Estimates for ideal, clean interfaces

LuMg(100) (Pm-3m) with a HfW2(100) (Fd-3m) overlayer was studied in ML-estimated r2SCAN+rVV10, where its ideal work of separation (W_sep) equals 3.85 J m-2.
Within ML-estimated r2SCAN+rVV10, MoSe2(0001) (P63/mmc) with a TaN(10-11) (P-62m) overlayer (remark: this method failed a lab check: work of separation) is found to have an ideal work of separation (W_sep) of 0.6 J m-2.
Within ML-estimated r2SCAN+rVV10, Fd-3m MgAl2O4(110) on R-3m NaHoS2(10-14) is found to have an ideal work of separation (W_sep) of 1.01 J m-2.
Ba2ZnSb2(110) (Ibam) with a La2O3(0001) (P-3m1) overlayer was studied in ML-estimated r2SCAN+rVV10, where its ideal work of separation (W_sep) equals 0.55 J m-2.
Within ML-estimated r2SCAN+rVV10, Cmcm YSi(001) on Fdd2 Sr3As4(010) (remark: this method failed a lab check: work of separation) is found to have an ideal work of separation (W_sep) of 1.03 J m-2.
SrHBr(001) (P4/nmm) with a ScSe(100) (Fm-3m) overlayer was studied in ML-estimated r2SCAN+rVV10 (remark: this method failed a lab check: work of separation), where its ideal work of separation (W_sep) equals 0.23 J m-2.
TaP(103) (I41md) with an YB2(10-10) (P6/mmm) overlayer was studied in ML-estimated r2SCAN+rVV10, where its ideal work of separation (W_sep) equals 3.62 J m-2.
Within ML-estimated r2SCAN+rVV10, Mo(111) (Im-3m) with an AlTi4N3(0001) (P63/mmc) overlayer is found to have an ideal work of separation (W_sep) of 4.37 J m-2.